Y2C on CdTe(110) by ML-DFT (r2SCAN) => interfacial energy -1.01 J/m^2